Formula; Space group; Theory; Result
FeSe2O5; C2/c, #15; ML-r2SCAN+U and HSE06; clamped-ion dielectric permittivity ε(∞) 3.68
Mg2ZnMoN4; I-42m; ML-DFT (r2SCAN); clamped-ion dielectric permittivity ε(∞) 5.86
Li3Y3HfS8; R-3m; ML-hybrid DFT (HSE06); clamped-ion dielectric permittivity ε(∞) 5.25
Sr5V2BN7; Cmm2, #35; ML-DFT (r2SCAN); ion-clamped dielectric constant (r²SCAN) 6.74
Mg3RhO6; Imm2, #44; ML-DFT (r2SCAN); clamped-ion dielectric permittivity ε(∞) 9.2
BaGaAlSe4; I-4, #82; ML-hybrid DFT (HSE06); clamped-ion dielectric permittivity ε(∞) 5.18
Ba2RhF8; C2/m, #12; ML-DFT (r2SCAN); ion-clamped dielectric constant (r²SCAN) 2.62
Ba3SrTaPN6; P-1, #2; ML-DFT (r2SCAN); ion-clamped dielectric constant (r²SCAN) 5.32
Tl3AsO4 (thallium(I) arsenate); P63, #173; ML-hybrid DFT (HSE06); clamped-ion dielectric permittivity ε(∞) 4.18
elpasolite Rb2NaInF6; -; ML-hybrid DFT (HSE06); clamped-ion dielectric permittivity ε(∞) 2.05
Tl2Pb2S5; C2/c, #15; ML-r2SCAN and r2SCAN+rVV10; clamped-ion dielectric permittivity ε(∞) 10.3
La2TiO5; C2/c, #15; ML-PBE0; clamped-ion dielectric permittivity ε(∞) 3.73
Li3CuS2; Ibam; ML-r2SCANh; clamped-ion dielectric permittivity ε(∞) 4.40
Rb7La7Te29W2Se3; P63mc, #186; ML-DFT (r2SCAN); ion-clamped dielectric constant (r²SCAN) 8.6
Fr4Rh2O5; P21/c, #14; ML-r2SCAN+U and HSE06; clamped-ion dielectric permittivity ε(∞) 3.93
Sc2Hf4O11; C2/c, #15; ML-DFT (r2SCAN); clamped-ion dielectric permittivity ε(∞) 4.54
ZrTi3O8; P2, #3; ML-DFT (r2SCAN); clamped-ion dielectric permittivity ε(∞) 6.13
Cs5Li3BiI5Cl6; P1; ML-hybrid DFT (HSE06); clamped-ion dielectric permittivity ε(∞) 3.07
CoCuHg2F7; I4/mmm, #139; ML-hybrid DFT (HSE06); clamped-ion dielectric permittivity ε(∞) 3.08
SeO (selenium monoxide); C2, #5; ML-hybrid DFT (HSE06); clamped-ion dielectric permittivity ε(∞) 4.50
Ba2Ag2OS2; C2/m, #12; ML-r2SCAN and r2SCAN+rVV10; clamped-ion dielectric permittivity ε(∞) 5.67
YGa3N4; P3m1, #156; ML-r2SCAN and r2SCAN+rVV10; clamped-ion dielectric permittivity ε(∞) 6.06
CaBiF6; R-3; ML-hybrid DFT (HSE06); clamped-ion dielectric permittivity ε(∞) 2.26
SrPdTeO6; P312, #149; ML-DFT (r2SCAN); clamped-ion dielectric permittivity ε(∞) 4.47
Ba3LuTeF13; P3221, #154; ML-DFT (r2SCAN); clamped-ion dielectric permittivity ε(∞) 2.54
Fe4TeMo3O18; Pbcn, #60; ML-PBEsol+U; clamped-ion dielectric permittivity ε(∞) 4.99
KI (potassium iodide); P-3m1, #164; ML-r2SCAN and r2SCAN+rVV10; clamped-ion dielectric permittivity ε(∞) 2.80
C3H3LiYO6; P213, #198; ML-hybrid DFT (HSE06); clamped-ion dielectric permittivity ε(∞) 2.42
In4GaN5; P21; ML-DFT (r2SCAN); ion-clamped dielectric constant (r²SCAN) 8.3
LiCaSr2CuSc2O5Te2; I-4m2, #119; ML-DFT (r2SCAN); ion-clamped dielectric constant (r²SCAN) 5.45
Sr3ZnRuO6; C2/c; ML-PBEsol+U; clamped-ion dielectric permittivity ε(∞) 5.37
CsTcO4 (cesium pertechnetate); I41/a, #88; ML-r2SCANh; clamped-ion dielectric permittivity ε(∞) 2.55